# Surrogate-model predictions for known or invented materials

ML-r²SCAN predicts that the point defect V_Ta (q = 0) in Sr₂Ta₈O₁₁ (space group I4/mmm) (at the Ta-rich extreme) has a formation enthalpy of 1.95 eV.
ML-r2SCAN+rVV10 predicts that the Ni (111)/1L-BiOI junction has a rigid work of separation of 0.68 J m-2.
ML-r2SCAN, quasi-harmonic to first order gives CdSiN₂ (space group I4̄2d) a r²SCAN orientation-averaged coefficient of linear thermal expansion at 300 K of 4.1 10⁻⁶/K.
ML-r²SCAN gives crystalline W3Ru on amorphous ZrO2 (remark: a learned potential made the glass) an unrelaxed work of adhesion of 3.07 J m-2.
ML-r²SCAN gives Sr₃PN (space group P4/mbm) an ε_s of 47.4.
ML-r²SCAN gives MnNb₈Te₆ (space group Pmm2) a ΔE_f of -0.40 eV/atom.
ML-HSE predicts that Sc6IrO12 (space group R-3) has an electronic dielectric constant of 5.19.
ML-r²SCAN gives Sr₃Hf/ZrO₂ (remark: a learned potential made the glass; this method failed a lab check) an effective work function (EWF) of 3.55 eV.
ML-r²SCAN gives the (100) face of Na₂Mo₂O₇ (space group C2/c) an ionisation energy of 7.34 eV.
ML-r2SCAN with HSE06 band edges predicts that Pt₂Si deposited on GaP (100) (remark: this method failed a lab check) has a barrier height Φ_Bn of 1.33 eV.
ML-HSE gives YbCo₂N₂ (space group I4/mmm) a predicted band gap E_g of 0.00 eV.
ML-RPBE predicts that the (051) face of NiPdGe₂ (space group Pmmm) has a C adsorption energy (RPBE) of 3.53 eV.
ML-r²SCAN predicts that the (100) surface of Sr15TaSi16O48 (space group Cm) has a surface energy γ of 0.93 J m-2.
ML-r²SCAN gives the iron–copper anti-site defect pair in FeCu₂Ni (space group P2₁/m) (charge: 0) an antisite pair formation energy (nearby sites) of 0.12 eV.
ML-r²SCAN gives InZr₄Se₈ (space group R3̄m) a predicted band gap E_g of 0.00 eV.
ML-r2SCAN+rVV10 predicts that monolayer MoS2 on Mo(100) has a rigid work of separation of 2.69 J m-2.